At the ML-r²SCAN level, WMnRu6 in P4/mmm shows an estimated band gap of 0.00 eV.

At the ML model of the study of a defect (r2SCAN, against HSE06's band edges) level, Sm on Mg's site in Mg3WN4 in Pmn21 (remark: further charges may be stable) shows a defect's formation energy in mid-gap, under the growth that favours it of 0.70 eV.

At the ML-r2SCAN+rVV10 with HSE06 band edges level, Ta2N(10-10) deposited on BaAgSb(0001) (remark: this method failed a lab check) shows an electron barrier of 0.47 eV.

At the ML-r2SCAN+rVV10 level, a-Si-Ta-O (cation ratio Si:Ta = 68:32) (remark: a learned potential made the glass) shows a Young's modulus of 69 GPa.

According to ML-HSE06 + spin-orbit coupling, the AlGaP (81.25% Al)–In0.125Al0.5625Ga0.3125P heterointerface grown on InAs(110) (remark: this method failed a lab check) has a hole barrier from the first layer into the second of -0.09 eV.

According to ML-HSE06 + spin-orbit coupling, the In0.4375Al0.1875Ga0.375P–In0.5Al0.5As0.8125Sb0.1875 heterointerface grown on In0.375Al0.625As(001) (remark: this method failed a lab check) has an electron barrier from the first layer into the second of -0.12 eV.

At the ML-r²SCAN level, K3Rh(CO2)6 in R-3m shows a bulk modulus of 29.7 GPa.

According to ML-r²SCAN, a (041)-oriented TlYMnSe3 surface in Cmcm has an ionization potential of 5.03 eV.

According to ML-r2SCAN with HSE06 band edges, Ti2Pd on Si(001), with segregated Bi (remark: this method failed a lab check) has an electron barrier of 0.29 eV.

At the ML model of a dielectric-dependent hybrid + spin-orbit coupling level, PbHf0.75Sn0.25O3/SrSn0.25Ti0.75O3 on SrSnO3(001) (remark: this method failed a lab check) shows a hole barrier from the first layer into the second of 0.66 eV.

According to ML-r2SCAN+rVV10 with HSE06 band edges, NbRu(101) deposited on Sr3Sn2O7(100) (remark: this method failed a lab check) has an electron barrier of -0.18 eV.

According to ML-r2SCAN+rVV10, Be(0001) bonded to 4H-structured SiC(10−10) (remark: this method failed a lab check) has a work of separation of 2.89 J/m².

According to ML-r2SCAN+rVV10, monolayer ZrS3 on As(0001) has a unrelaxed work of separation of 0.30 J/m².

At the ML-r2SCAN+rVV10 level, YbPd(111)/LiTa3O8(010) (remark: this method failed a lab check) shows a work of separation of 1.84 J/m².

At the ML-r²SCAN level, Ba14Y6Mg2Sn5 in Pnnm shows an energy of formation of -0.36 eV per atom.

According to ML-r2SCAN+rVV10, a (11-20)-oriented Sr3Rh(CN)3 surface in P63/m has an ionization potential of 2.19 eV.

At the ML-r2SCAN+D4 level, Zr2GeSiSe2 in P-4m2 shows an energy of formation of -1.18 eV per atom.

At the ML-r²SCAN level, Y3Na4 in R-3 shows a shear modulus of 8.3 GPa.

According to ML-r2SCAN+rVV10 with HSE06 band edges, CuPd(110) bonded to LiF(001) has an electron barrier of 6.39 eV.

At the ML-r²SCAN level, Cs4Rb2Hf3F18 in P-3m1 shows a static permittivity of 7.1.

According to ML-r2SCAN+rVV10 with HSE06 band edges, monoclinic HfO2(111)/Ga2AsP(112) [zincblende (110)] has a valence offset (film less substrate) of -3.22 eV.

At the ML-r²SCAN level, an isolated Hf impurity in iron in P63/mmc shows a heat of solution from its element of 0.13 eV.

According to ML-r²SCAN, the U–Bi antisite pair in K3Bi3US8 in R-3m (charge: 0) has an energy to exchange two nearby atoms of 0.27 eV.

At the ML-r2SCAN+rVV10 with HSE06 band edges level, P63/mmc Mg(0001) on I-42d CuInSe2(101) (remark: this method failed a lab check) shows an electron barrier of -0.16 eV.

At the ML-r²SCAN level, a neutral tellurium monovacancy in ZrSnTe4 in Cmc21 (Te-rich chemical potentials) shows a defect formation energy of 1.35 eV.

At the ML-r2SCAN+rVV10 level, Sb(0001) bonded to Si-terminated RuSi(111) (remark: this method failed a lab check) shows a work of separation of 1.15 J/m².

According to ML-r²SCAN, MgCuBCl4F2 in P-1 (remark: without LO-TO splitting) has a top optical phonon of 1149 cm⁻¹.

According to ML-HSE06, Sr3UGd2P6 in C2/m has an estimated band gap of 1.14 eV.

According to ML-r2SCAN+rVV10 with HSE06 band edges, Au(100) deposited on ZnF2(101), coincidence cell 4 (remark: this method failed a lab check) has an electron barrier of 1.76 eV.

According to ML-r2SCAN+rVV10 with HSE06 band edges, TaAs(001) deposited on ZnSiN2(010) (remark: this method failed a lab check) has an electron barrier of 2.08 eV.

According to ML-r2SCAN+rVV10, VHg9Se4S7 in R-3 has an energy of formation of -0.22 eV per atom.

According to ML-r²SCAN, TaO_x-inserted amorphous SiO2/HfO2 (remark: a learned potential made the glass; this method failed a lab check; the HfO2 is largely crystalline) has a threshold shift of -0.220 V.